Within ML-r²SCAN+rVV10 with HSE06 band edges, the SrV₂O₆(100)/cubic ZnO(100) interface is found to have an Ev(SrV₂O₆) - Ev(ZnO) of -3.10 eV.
the Rb₂O(110)/BaMg₂P₂(0001) interface was studied in ML-r²SCAN+rVV10 with HSE06 band edges, where its Ev(Rb₂O) - Ev(BaMg₂P₂) equals -1.12 eV.
Fm-3m CsF(100) on F-43m ZnTe(100) was studied in ML-r²SCAN+rVV10 with HSE06 band edges, where its Ev(CsF) - Ev(ZnTe) equals -4.08 eV.
Within ML-r²SCAN+rVV10 with HSE06 band edges, the Sr₂NBr(10-14)/Cu₂ZnSnS₄(001) interface is found to have an Ev(Sr₂NBr) - Ev(Cu₂ZnSnS₄) of -0.20 eV.
the LaSF(001)/AgInSe₂(110) interface was studied in ML-r²SCAN+rVV10 with HSE06 band edges, where its Ev(LaSF) - Ev(AgInSe₂) equals -1.48 eV.
the cubic SrZrO₃(110)/trigonal La₂O₃(0001) interface was studied in ML-r²SCAN+rVV10 with HSE06 band edges, where its Ev(SrZrO₃) - Ev(La₂O₃) equals -0.32 eV.
I4/mcm TlInSe2(100) on F-43m GaSb(111)A, fit 2 was studied in ML-r²SCAN+rVV10 with HSE06 band edges, where its Ev(TlInSe₂) - Ev(GaSb) equals -0.87 eV.
the Li₂PdO₂(011)/Zn₂V₂O₇(110) interface was studied in ML-r²SCAN+rVV10 with HSE06 band edges, where its Ev(Li₂PdO₂) - Ev(Zn₂V₂O₇) equals 1.82 eV.